# Output of a DFT surrogate for possibly hypothetical materials (not first-principles results)

Task: estimate the ML-r²SCAN+rVV10 with HSE06 band edges result for R-3m PtCoO2(0001) on R-3 La4Ti3O12(0001) (remark: this method failed a lab check).
Answer: electron barrier 0.65 eV